Machine-learning estimates, not calculations

tetragonal TiAlN2(001) [rock salt (100)] grown on cubic CaS(100); ML-r2SCAN+rVV10 (remark: this method failed a lab check: work of separation); work of separation W_sep: 0.8 J m-2
Fm-3m NiSi2(110) on I4/mcm W2B(001); ML-r2SCAN+rVV10; work of separation W_sep: 4.5 J m-2
cubic MgSe2(100) grown on tetragonal NdOCl(001); ML-r2SCAN+rVV10; work of separation W_sep: 0.3 J m-2
cubic LaRh2(110) grown on tetragonal TaP(103); ML-r2SCAN+rVV10; work of separation W_sep: 3.2 J m-2
P63/mmc Hf(10-10) on P-3m1 Ta2C(10-10); ML-r2SCAN+rVV10; work of separation W_sep: 7.6 J m-2
TiSi2(111) (Fddd) grown on cubic VN(100); ML-r2SCAN+rVV10; work of separation W_sep: 1.3 J m-2
P6/mmm YB2(10-11) on R-3c AlF3(0001); ML-r2SCAN+rVV10 (remark: this method failed a lab check: work of separation); work of separation W_sep: 1.3 J m-2
P4/mmm MnPt(101) on F-43m InP(100); ML-r2SCAN+rVV10 (remark: this method failed a lab check: work of separation); work of separation W_sep: 2.2 J m-2
P6/mmm YSi2(10-11) on P6/mmm TiB2(0001); ML-r2SCAN+rVV10; work of separation W_sep: 4 J m-2
Im-3m Li(110) on Pnma Rb2ZnCl4(001); ML-r2SCAN+rVV10 (remark: this method failed a lab check: work of separation); work of separation W_sep: 0.3 J m-2
rhombohedral Ti2O3(11-20) grown on rhombohedral Y2C(0001); ML-r2SCAN+rVV10; work of separation W_sep: 2.1 J m-2
cubic MgO(100) grown on cubic CsPbBr3(100); ML-r2SCAN+rVV10; work of separation W_sep: 0.4 J m-2